| compound | symmetry | functional | remark | highest zone-center phonon frequency [cm-1] |
|---|---|---|---|---|
| Sr7Si7B6P15 | P21 | ML-r2SCANh | without LO-TO splitting | 865 |
| Nb2 S10 Si1 | P21212 | ML-r2SCAN+rVV10 | without LO-TO splitting | 620 |
| Ba1 Ca2 La3 O27 Si9 Tl3 | P1 | ML-r²SCAN | without LO-TO splitting | 1107 |
| Ba3YRhO6 | R-3c | ML-r²SCAN | without LO-TO splitting | 543 |
| OsB4 (osmium boride) | P42/nmc | ML-r²SCAN | without LO-TO splitting | 977 |
| Li3TaO4 (lithium tantalum oxide) | I-43m | ML-r²SCAN | without LO-TO splitting | 807 |
| MgZrGa2Pd7Pt3 | P4/mmm | ML-r²SCAN | without LO-TO splitting | 240 |
| Be(NO3)2·2H2O | P21/c | ML-r2SCAN+rVV10 | without LO-TO splitting | 3735 |
| Cd1 I1 N1 O5 Te1 | P-1 | ML-r2SCAN+rVV10 | without LO-TO splitting | 1341 |
| Zr5Sb4 (zirconium antimonide) | P63/mcm | ML-r²SCAN | without LO-TO splitting | 240 |
| CsZn2(HNO4)(NO4) | P1 | ML-r²SCAN | without LO-TO splitting | 2860 |
| P2S5 | P4/n | ML-HSEsol | without LO-TO splitting | 708 |
| TaP4 (tantalum phosphide) | P-1 | ML-r²SCAN | without LO-TO splitting | 494 |
| Mg2 Mn3 Rb2 S8 Sr2 | P1 | ML-r2SCAN+rVV10 | without LO-TO splitting | 371 |
| As2 Ni1 O6 | C2/m | ML-r²SCAN | without LO-TO splitting | 762 |
| KTbMgO3 (potassium terbium magnesium oxide) | Cmcm | ML-r2SCAN+rVV10 | without LO-TO splitting | 683 |
| CaBe8N6 (calcium beryllium nitride) | P3c1 | ML-r²SCAN | without LO-TO splitting | 978 |
| NaNd3SnS7 (sodium neodymium tin sulfide) | P63 | ML-r²SCAN | without LO-TO splitting | 386 |
| TlYW2O8 (thallium yttrium tungsten oxide) | C2/c | ML-r2SCAN+U | without LO-TO splitting | 932 |
| NiRhSn | F-43m | ML-r²SCAN | without LO-TO splitting | 208 |
| Zn2InNbN4 | Pc | ML-r²SCAN | without LO-TO splitting | 796 |
| K3 O12 Te1 V3 | P3m1 | ML-r²SCAN | without LO-TO splitting | 986 |
| C1 O7 Pd3 Th3 | P21212 | ML-r2SCAN+U | without LO-TO splitting | 1076 |
| Cs2AuF4 | P4/mmm | ML-r²SCAN | without LO-TO splitting | 479 |